Machine-learning estimates, not calculations

CuI(110) (F-43m) covered by VP(10-10) (P63/mmc) was studied in ML-predicted r2SCAN+rVV10 (remark: this method failed a lab check: work of separation), where its work of separation W_sep equals 1 J/m^2.